# Neural-network predictions for possibly hypothetical materials (not simulated directly)

According to ML-r2SCAN, LaPb2RbSe4 (space group P-6m2, no. 187) has a bulk modulus of 39.7 GPa.

At the ML-PBEsol level, P4Pd4Zn5 (space group I4/m, no. 87) shows a bulk modulus of 123 GPa.

At the ML-r2SCAN level, Cu4MnPd3 (space group Pmm2, no. 25) shows a bulk modulus of 161 GPa.

At the ML-r²SCAN+rVV10 level, C10H14N2O3 (space group P-1, no. 2) shows a bulk modulus of 14.5 GPa.